MgHfCuAu (F-43m) | ML-DFT-r2SCAN | Young's modulus E 123 GPa
CdAl8MgSb8Se2 (Cm) | ML-DFT-r2SCAN | Young's modulus E 70 GPa
calcium hydrosulfide (Pnnm) | ML-DFT-r2SCAN | Young's modulus E 31.0 GPa
In3AgCu2Mg8 (Cmmm) | ML-DFT-r2SCAN | Young's modulus E 63 GPa
CaHf7P4N4 (R3m) | ML-DFT (LDA) | Young's modulus E 285 GPa
CrSrP2O7 (P21/c) | ML-r2SCAN+U | Young's modulus E 96 GPa
NiGa2MnBa (P4/mmm) | ML-DFT-r2SCAN | Young's modulus E 98 GPa
ZrTiMgIr (F-43m) | ML-DFT-r2SCAN | Young's modulus E 122 GPa
Sn5Ni3Pr2 (Ibam) | ML-DFT-r2SCAN | Young's modulus E 112 GPa
AuSiSb (Ibam) | ML-r2SCAN+rVV10 | Young's modulus E 86 GPa
BeCu3Ag3P2N12 (P4212) | ML-DFT-PBEsol | Young's modulus E 167 GPa
P3Zr2N2S3 (R3m) | ML-DFT-r2SCAN | Young's modulus E 51 GPa
NiLi2TeAs2 (C2) | ML-r2SCAN+rVV10 | Young's modulus E 58 GPa
Y3CoNi2Al3 (P-62m) | ML-DFT-r2SCAN | Young's modulus E 98 GPa
FeIn3O6 (R-3) | ML-DFT-r2SCAN | Young's modulus E 185 GPa
Mg2AlGa4CoCu8 (P-3m1) | ML-DFT-r2SCAN | Young's modulus E 119 GPa
Ta4Al4Te3WO24 (P-1) | ML-r2SCAN+rVV10 | Young's modulus E 208 GPa
HgPN2 (R-3m) | ML-r2SCAN+rVV10 | Young's modulus E 171 GPa
K2Ca2Si5O13 (P-1) | ML-DFT-r2SCAN | Young's modulus E 94 GPa
Sr3ZnSi2 (Pnma) | ML-r2SCAN+rVV10 | Young's modulus E 59 GPa
Mo3MnC2 (Pc) | ML-DFT-r2SCAN | Young's modulus E 327 GPa
Pr2VO8P (I-4m2) | ML-DFT-r2SCAN | Young's modulus E 112 GPa
Al2Be3C3 (P63/mmc) | ML-r2SCAN+rVV10 | Young's modulus E 389 GPa
Sc2KF7 (Cmmm) | ML-r2SCAN+rVV10 | Young's modulus E 103 GPa
MnAl5Ga (P4/mmm) | ML-DFT-r2SCAN | Young's modulus E 110 GPa
Na3SeF (Pm-3m) | ML-DFT-r2SCAN | Young's modulus E 63 GPa
copper(I) sulfide (P21/c) | ML-r2SCAN+rVV10 | Young's modulus E 71 GPa
Th3Be5 (P-62m) | ML-DFT-r2SCAN | Young's modulus E 79 GPa
AuAg3Ca2 (Cm) | ML-DFT-r2SCAN | Young's modulus E 49.1 GPa
Au2Cu3Si (Cm) | ML-DFT-r2SCAN | Young's modulus E 81 GPa
La2Sc3Zn8Pd2 (P63mc) | ML-r2SCAN+rVV10 | Young's modulus E 99 GPa
Sc4ThSiSe3 (Cmcm) | ML-DFT-r2SCAN | Young's modulus E 123 GPa